Surrogate-model predictions

compound	space group	system	theory	result
gallium(III) phosphide	-	complex formed by Ga-site B and Ga-site Ta	ML-predicted DFT-HSE06	binding energy (positive if they attract) (B_Ga(0) + Ta_Ga(0) → B_Ga–Ta_Ga(0)) 0.14 eV
cuprite (dicopper oxide)	-	complex formed by Cu-site Na and O-site Si	surrogate DFT-HSE06	binding energy (positive if they attract) (Fermi level at mid-gap) -0.36 eV
indium(III) phosphide	-	complex formed by P-site Ga and In-site Hf	ML-DFT-HSE06	binding energy (positive if they attract) (Fermi level at mid-gap) 0.46 eV
tetragonal SrTiO3	I4/mcm	Ba on Sr's site next to interstitial Mn	ML-estimated DFT-HSE06	binding energy (positive if they attract) (between neutral defects) -0.1 eV
zinc(II) oxide	-	complex formed by Zn-site In and Zn-site Mg	ML-predicted DFT-HSE06	binding energy (positive if they attract) (In_Zn(+1) + Mg_Zn(0) → In_Zn–Mg_Zn(+1)) -0.01 eV
alpha-quartz silicon dioxide	P3_221	complex formed by Si-site Nb and Si-site Zr	ML-estimated DFT-HSE06	binding energy (positive if they attract) (Nb_Si(0) + Zr_Si(0) → Nb_Si–Zr_Si(0)) 0.25 eV
germanium	-	complex formed by a substitutional P atom and a vanadium interstitial	ML-predicted DFT-HSE06	binding energy (positive if they attract) (P_Ge(+1) + vanadium_i(0) + e⁻ → P_Ge–vanadium_i(0)) 0.45 eV
diamond cubic Si	Fd-3m	interstitial Cr next to interstitial Li	estimated DFT-HSE06	binding energy (positive if they attract) (between neutral defects) 0.34 eV
monoclinic hafnium dioxide	P2_1/c	complex formed by Hf-site Fe and Hf-site Sr	ML-DFT-HSE06	binding energy (positive if they attract) (Fe_Hf(-1) + Sr_Hf(-2) → Fe_Hf–Sr_Hf(-3)) -0.13 eV
4H-carborundum	-	complex formed by Si-site N and an O interstitial	ML-predicted DFT-HSE06	binding energy (positive if they attract) (N_Si(+1) + O_i(0) → N_Si–O_i(+1)) 1.4 eV
indium gallium zinc oxide	P2/m	complex formed by In-site Ca and Zn-site Fe, ordered alloy	ML-DFT-HSE06	binding energy (positive if they attract) (between neutral defects) 2.15 eV
fluorite calcium difluoride	-	complex formed by Ca-site Mg and F-site O	estimated DFT-HSE06	binding energy (positive if they attract) (Mg_Ca(0) + O_F(+1) → Mg_Ca–O_F(+1)) 0.46 eV
alpha-stannous oxide	-	complex formed by Sn-site Y and Sn-site Zn	surrogate DFT-HSE06	binding energy (positive if they attract) (Fermi level at mid-gap) 0.35 eV
gallium(III) antimonide	-	complex formed by Ga-site Na and Sb-site Te	surrogate DFT-HSE06	binding energy (positive if they attract) (Na_Ga(-2) + Te_Sb(+1) → Na_Ga–Te_Sb(-1)) 0.87 eV
C	Fd-3m	As on C's site next to interstitial vanadium (V, which isn't a vacancy)	surrogate DFT-HSE06	binding energy (positive if they attract) (Fermi level at mid-gap) 0.19 eV
anatase titania	I4_1/amd	complex formed by Ti-site Re and a Cu interstitial	estimated DFT-HSE06	binding energy (positive if they attract) (Fermi level at the conduction band's bottom) 0.25 eV
rutile stannic oxide	P4_2/mnm	complex formed by Sn-site As and a vacant O site	surrogate DFT-HSE06	binding energy (positive if they attract) (As_Sn(+1) + v_O(0) → As_Sn–v_O(+1)) 1.23 eV
BN	F-43m	Ta on B's site next to a vacancy of N	ML-estimated DFT-HSE06	binding energy (positive if they attract) (between neutral defects) 5.82 eV
HfZrO4	Pc	W on Hf's site next to Zn on Zr's site, an ordered alloy	ML-predicted DFT-HSE06	binding energy (positive if they attract) (W_Hf(+2) + Zn_Zr(-2) → W_Hf–Zn_Zr(0)) 1.08 eV
alpha-aluminium oxide	-	complex formed by Al-site Nb and Al-site Ti	ML-DFT-HSE06	binding energy (positive if they attract) (between neutral defects) 0.59 eV
rutile GeO2	P42/mnm	Sc on Ge's site next to interstitial Mn	surrogate DFT-HSE06	binding energy (positive if they attract) (Fermi level at mid-gap) 1.29 eV
molybdenite (molybdenum(IV) sulfide)	P6_3/mmc	complex formed by Mo-site As and Mo-site In	ML-predicted DFT-HSE06	binding energy (positive if they attract) (As_Mo(0) + In_Mo(-1) → As_Mo–In_Mo(-1)) 0.57 eV
A-lanthanum(III) oxide	-	complex formed by La-site Mg and a H interstitial	surrogate DFT-HSE06	binding energy (positive if they attract) (Mg_La(-1) + H_i(+1) → Mg_La–H_i(0)) 0.65 eV
aluminium nitride	-	complex formed by N-site S and N-site Si	surrogate DFT-HSE06	binding energy (positive if they attract) (S_N(+1) + Si_N(-1) → S_N–Si_N(0)) 0.56 eV
gallium(III) nitride	-	complex formed by Ga-site Li and Ga-site Y	ML-DFT-HSE06	binding energy (positive if they attract) (Li_Ga(-1) + Y_Ga(0) → Li_Ga–Y_Ga(-1)) 0.24 eV
2H-tungsten disulphide	-	complex formed by W-site Be and S-site Cl	ML-estimated DFT-HSE06	binding energy (positive if they attract) (Be_W(-1) + Cl_S(+1) → Be_W–Cl_S(0)) 1.42 eV
cubic boron monoarsenide	F-43m	complex formed by As-site O and a vacant B site	ML-estimated DFT-HSE06	binding energy (positive if they attract) (O_As(0) + v_B(-2) → O_As–v_B(-2)) 2.46 eV
sinoite (disilicon dinitride oxide)	-	complex formed by Si-site Mg and a vacant Si site	surrogate DFT-HSE06	binding energy (positive if they attract) (Mg_Si(-1) + v_Si(+1) → Mg_Si–v_Si(0)) 2.67 eV
zircon-type ZrSiO4	-	complex formed by Si-site Sn and a Fe interstitial	estimated DFT-HSE06	binding energy (positive if they attract) (Sn_Si(0) + Fe_i(+3) → Sn_Si–Fe_i(+3)) 0.25 eV
zincblende SiGe	-	complex formed by Ge-site S and a F interstitial, ordered alloy	estimated DFT-HSE06	binding energy (positive if they attract) (S_Ge(0) + F_i(-1) → S_Ge–F_i(-1)) 0.65 eV
wurtzite beryllia	P6_3mc	complex formed by Be-site Si and Be-site Y	ML-estimated DFT-HSE06	binding energy (positive if they attract) (Si_Be(-2) + Y_Be(-1) → Si_Be–Y_Be(-3)) 2.11 eV
monoclinic gallia	-	complex formed by Ga-site Si and O-site Si	estimated DFT-HSE06	binding energy (positive if they attract) (between neutral defects) 1.33 eV